Crystal	Symmetry	System	Method	Ionization energy [eV]
Ba₄Hf₃O₁₀	I4/mmm	(100) surface, from the bulk band edges	ML-r2SCAN+rVV10	4.71
Bi₂LaRb₃S₉SiZn	P-1	(10-1) surface, from the bulk band edges	ML-HSE06	5.15
Ba₃Cr₄Se₉	C2	(001) surface, from the bulk band edges	ML-r2SCAN+U	4.27
CFSr	C2/m	(111) surface, from the bulk band edges	ML-HSE06	6.13
CrTi23O48	P1	(001) surface, from the bulk band edges	ML-r2SCAN	6.42
Ni3MoO6	P21/c	(101) surface, from the bulk band edges	ML-HSE06	7.33
NiPS₃	C2/m	(32-1) surface, from the bulk band edges	ML-HSE06	6.77
HfRu₂Si	Fm-3m	(100) surface, from the bulk band edges	ML-r2SCAN	3.04
NiBeO2	I-42d	(116) surface, from the bulk band edges	ML-HSE06	6.58
ordered ZnTe₀.₅Se₀.₅	Cm	(010) surface, from the bulk band edges	ML-r2SCAN	5.48
As₈Be₇Mg₅	P-42m	(101) surface, from the bulk band edges	ML-r2SCAN+rVV10	4.15
C6H5Rb2NaS7	P-1	(010) surface, from the bulk band edges	ML-HSE06	5.20
AgBiO₁₀RhSr₃Ta	P-1	(010) surface, from the bulk band edges	ML-r2SCAN	4.93
BaCaMgSbP	Cmc21	(130) surface, from the bulk band edges	ML-HSE06	3.42
AlBa₂S₅Y	Cmc2₁	(010) surface, from the bulk band edges	ML-HSE06	6.88
O₂Si	Pbcn	(001) surface, from the bulk band edges	ML-r2SCAN	9.16